Estimated by a model fitted to DFT

ML-predicted r2SCAN+rVV10 predicts that I41/amd YSi2(001) on Fm-3m LiBr(100) (remark: this method failed a lab check: work of separation) has a work of separation W$_{sep}$ of 0.39 J m⁻².
ML-predicted r2SCAN+rVV10 predicts that TiS$_{3}$ (001) on a Rb$_{2}$O (111) substrate has a work of separation W$_{sep}$ of 0.44 J m⁻².
ML-predicted r2SCAN+rVV10 gives Cmcm ZrSi2(021) on P6/mmm NbAu2(10-10) a work of separation W$_{sep}$ of 3.62 J m⁻².
ML-predicted r2SCAN+rVV10 gives SrCuAs (10$\bar{1}$2) on a cubic CdS (110) substrate a work of separation W$_{sep}$ of 1.31 J m⁻².